Neural-network predictions for possibly hypothetical materials (not simulated directly):

## Ba0.5Pb0.5Ti0.75Ge0.25O3/NaTa0.5Sb0.5O3 heterojunction, (001) orientation, at the in-plane lattice constant of BiAl0.25Sc0.75O3
an ML model of a dielectric-dependent hybrid with spin–orbit coupling results
remark: this method failed a lab check
conduction band lineup (NaTa$_{0.5}$Sb$_{0.5}$O$_{3}$ measured from Ba$_{0.5}$Pb$_{0.5}$Ti$_{0.75}$Ge$_{0.25}$O$_{3}$): 0.96 eV

## BaHf$_{0.25}$Zr$_{0.75}$O$_{3}$/Pb$_{0.5}$Ba$_{0.5}$HfO$_{3}$ heterostructure on SrZr$_{0.5}$Hf$_{0.5}$O$_{3}$(001)
an ML model of a dielectric-dependent hybrid with spin–orbit coupling results
remark: this method failed a lab check
conduction band lineup (Ba$_{0.5}$Pb$_{0.5}$HfO$_{3}$ measured from BaZr$_{0.75}$Hf$_{0.25}$O$_{3}$): -0.24 eV

## PbTiO$_{3}$/PbTi$_{0.5}$Hf$_{0.5}$O$_{3}$ heterostructure on PbTiO$_{3}$(001)
an ML model of a dielectric-dependent hybrid with spin–orbit coupling results
remark: this method failed a lab check
conduction band lineup (PbHf$_{0.5}$Ti$_{0.5}$O$_{3}$ measured from PbTiO$_{3}$): 0.69 eV

## SrZr0.75Hf0.25O3/BaZrO3 on SrZr0.25Sn0.75O3(001)
an ML model of a dielectric-dependent hybrid with spin–orbit coupling results
remark: this method failed a lab check
conduction band lineup (BaZrO$_{3}$ measured from SrZr$_{0.75}$Hf$_{0.25}$O$_{3}$): -0.68 eV

## LaGaO$_{3}$/NaNbO$_{3}$ heterostructure on PrScO$_{3}$(001)
an ML model of a dielectric-dependent hybrid with spin–orbit coupling results
remark: this method failed a lab check
conduction band lineup (NaNbO$_{3}$ measured from LaGaO$_{3}$): -2.12 eV

## Pb$_{0.5}$Sr$_{0.5}$HfO$_{3}$/Pb$_{0.5}$Sr$_{0.5}$ZrO$_{3}$ heterostructure on SrHf$_{0.25}$Ti$_{0.75}$O$_{3}$(001)
an ML model of a dielectric-dependent hybrid with spin–orbit coupling results
remark: this method failed a lab check
conduction band lineup (Sr$_{0.5}$Pb$_{0.5}$ZrO$_{3}$ measured from Sr$_{0.5}$Pb$_{0.5}$HfO$_{3}$): 0.13 eV

## β-AlIn0.25Ga0.75O3/β-Al1.5Ga0.5O3 on β-Ga2O3(001)
an ML model of a dielectric-dependent hybrid with spin–orbit coupling results
remark: this method failed a lab check
conduction band lineup (β-Al$_{1.5}$Ga$_{0.5}$O$_{3}$ measured from β-AlIn$_{0.25}$Ga$_{0.75}$O$_{3}$): 0.72 eV

## KNbO$_{3}$/Ba$_{0.5}$Sr$_{0.5}$Sn$_{0.5}$Ti$_{0.5}$O$_{3}$ heterostructure on LaScO$_{3}$(001)
an ML model of a dielectric-dependent hybrid with spin–orbit coupling results
remark: this method failed a lab check
conduction band lineup (Ba$_{0.5}$Sr$_{0.5}$Sn$_{0.5}$Ti$_{0.5}$O$_{3}$ measured from KNbO$_{3}$): 1.78 eV